Output of a DFT surrogate (not calculations):

Q: What does ML-r2SCAN give for the O impurity in Al at T = 700 K?
A: The grain boundary segregation free energy is -0.31 eV.